Estimates for ideal, clean interfaces

## Fd-3m Bi2Ir2O7(111) deposited on Fm-3m Cs2PtCl6(111)
surrogate r2SCAN+rVV10 results
remark: this method failed a lab check: work of separation
interfacial work of separation: 0.86 J/m²

## Cmce CoGe2(111) deposited on Pm-3m HoTl(100)
surrogate r2SCAN+rVV10 results
interfacial work of separation: 3.1 J/m²

## I41/amd Sn(101) on P63/mmc AuSn(0001)
surrogate r2SCAN+rVV10 results
interfacial work of separation: 1.82 J/m²

## Pm-3n V3Sb(110) deposited on Pm-3m KMgF3(110)
surrogate r2SCAN+rVV10 results
remark: this method failed a lab check: work of separation
interfacial work of separation: 0.98 J/m²